Approximate values from a learned model for known or invented materials

Fr4Yb2CdIrF12 (P3) was studied in ML-r²SCAN, where its G equals 18 GPa.
Zr9Ba2Sb3C9 (P3m1) was studied in ML-r²SCAN, where its G equals 71 GPa.
Zn4BeCa2F14 (P-1) was studied in ML-r²SCAN+rVV10, where its G equals 26 GPa.
Within ML-GGA-PBEsol, RhPbPt5 (P4/mmm) is found to have a G of 59 GPa.
Within ML-r²SCAN, Ir4Mo3Ni11In6Sc6 (R3m) is found to have a G of 67 GPa.
Within ML-r²SCAN, Ga4Tc5O15 (R-3m) is found to have a G of 94 GPa.
Ti6AlGaN8 (Cm) was studied in ML-r²SCAN, where its G equals 161 GPa.
Within ML-r²SCAN+U, TiVAsRuO6 (P-1) is found to have a G of 72 GPa.
Within ML-r²SCAN, InCo2Zr2 (Cmmm) is found to have a G of 59 GPa.
Fe6Be2H (Fm-3m) was studied in ML-r²SCAN, where its G equals 59 GPa.
Within ML-r²SCAN+rVV10, Ru4Y5Te5 (P4/n) is found to have a G of 42 GPa.
Within ML-r²SCAN+rVV10, Mg2SrSi2O7 (Cmcm) is found to have a G of 37 GPa.
Within ML-r²SCAN+rVV10, Fe6GaIn2N9 (P21/c) is found to have a G of 58 GPa.
Within ML-r²SCAN, Mg3Mn3Be2O8 (Pmmm) is found to have a G of 95 GPa.
FeCa7Sr8O16 (C2/c) was studied in ML-r²SCAN, where its G equals 64 GPa.
Within ML-r²SCAN, Bi2YO4Br (P4/mmm) is found to have a G of 42 GPa.
Within ML-r²SCAN+rVV10, SrGeTe2 (R-3m) is found to have a G of 26 GPa.
Within ML-r²SCAN+rVV10, CuN2Br6CO3 (P21/c) is found to have a G of 6 GPa.
Within ML-r²SCAN, OsIrCa (Pnma) is found to have a G of 58 GPa.
Within ML-r²SCAN, PdSn8Cu6Sc3 (I-4m2) is found to have a G of 34 GPa.
Rh27Co6Ca2 (R-3m) was studied in ML-r²SCAN, where its G equals 97 GPa.
La6PtSn2 (Fm-3m) was studied in ML-r²SCAN, where its G equals 21 GPa.
Within ML-r²SCAN, Hf3SiAgMo2 (R32) is found to have a G of 70 GPa.
Within ML-r²SCAN, FeZr2N (P63/mmc) is found to have a G of 75 GPa.
Within ML-r²SCAN, Ag3VTi4 (P4/mmm) is found to have a G of 38 GPa.
La2ThSiCo4 (P3m1) was studied in ML-r²SCAN, where its G equals 21 GPa.
Pd5Hg3Zn3Mn9 (P2/c) was studied in ML-r²SCAN, where its G equals 36 GPa.
SbYS (Pca21) was studied in ML-r²SCAN, where its G equals 44 GPa.
Within ML-r²SCAN, VAl3N4 (P3m1) is found to have a G of 119 GPa.
Within ML-r²SCAN, Zn3Cu5Pt (Imm2) is found to have a G of 47 GPa.
Within ML-r²SCAN, Ge2B2Se7 (C2) is found to have a G of 23 GPa.
Si18WC16 (Pc) was studied in ML-r²SCAN, where its G equals 169 GPa.